A fitted model's guesses for known or invented materials.

- AlN(0001) covered by FeB$_{4}$: ML-DFT-r2SCAN interface energy 2.3 J/m²
- a-SiO$_{2}$/(Ba,Li)O$_{x}$/a-HfO$_{2}$ (Ba:Li = 75:25 in the interlayer): ML-DFT-r2SCAN (remark: a learned potential made the glass; this method failed a lab check; the HfO2 is largely crystalline) threshold shift -1.30 V
- LaSc$_{2}$Se$_{3}$ (Immm): ML-r2SCAN+rVV10 plasma frequency 4.8 eV
- Br$_{3}$CsH$_{2}$ (C2/c): ML-r2SCAN+rVV10 mean electron mass 0.4 electron masses
- InNi$_{5}$Pt$_{2}$ (Pbam), neutral vacant Ni site, Ni-rich: ML-DFT-r2SCAN defect formation energy 0.9 eV
- AlBaGe (I4$_{1}$md): ML-DFT-r2SCAN resistivity at 300 K 91 μΩ cm
- Sr5Ca5Fe6Co4O25 (P212121): ML-r2SCAN+U (remark: without LO-TO splitting) top optical phonon 749 cm⁻¹
- TaC(100)/ML PbI$_{2}$ junction: ML-r2SCAN+rVV10 with HSE06 band edges (remark: this method failed a lab check) electron barrier -0.5 eV
- Ir$_{3}$O$_{15}$Pb$_{3}$ScTi$_{2}$ (Pn-3): ML-DFT-r2SCAN shear modulus 86 GPa
- ScNiSi on Ge(110): ML-DFT-r2SCAN interface energy 0.5 J/m²
- ZrO$_{2}$ with a largely disordered MgNi overlayer, with 4.5 O/nm² at the interface: ML-DFT-r2SCAN (remark: a learned potential made the glass) unrelaxed work of separation 4.0 J/m²
- Pm-3m RuAl(100) on P3221 SiO2(01-11), fit 3: ML-r2SCAN+rVV10 (remark: this method failed a lab check) work of separation 2.1 J/m²
- Ge$_{2}$MoRh$_{2}$ (Pmmn): ML-DFT-r2SCAN energy of formation -0.3 eV per atom
- AsIn (P6$_{3}$mc), O substitutional on As: ML-DFT-HSE06 (remark: further charges may be stable) transition level above valence band (+1/0) 0.5 eV
- LaCuO$_{2}$(01-12)/c-BN(100) heterojunction: ML-r2SCAN+rVV10 with HSE06 band edges valence offset (film less substrate) -0.8 eV
- (110) Mn₂TcZn surface (No. 47): ML-DFT-r2SCAN work function 4.4 eV
- Hf$_{2}$P$_{3}$Rb (P-3m1): ML-DFT-r2SCAN shear modulus 45 GPa
- AlOs$_{24}$Sn$_{7}$ (Pm-3m): ML-DFT-r2SCAN bulk modulus 300 GPa
- Ba$_{2}$BiMgNi (P4/mmm): ML-r2SCAN+rVV10 plasma frequency 3.1 eV
- ZrRh3 on F-terminated diamond(111): ML-DFT-r2SCAN interface energy -3.7 J/m²
- BaCu$_{4}$Pt$_{4}$Sc (P-3m1): ML-DFT-r2SCAN plasma frequency 3.9 eV
- Sr-terminated SrHfO$_{3}$(101)–Os(0001) interface: ML-r2SCAN+rVV10 with HSE06 band edges electron barrier 2.8 eV
- Bi2ZnMnO6 (R3): ML-r2SCAN+U (remark: without LO-TO splitting) top optical phonon 653 cm⁻¹
- Ba2InSbO6 (Fm-3m), Te on Sb's site: ML-r2SCAN with HSE06 band edges (remark: further charges may be stable) transition level above valence band (+1/0) 2.6 eV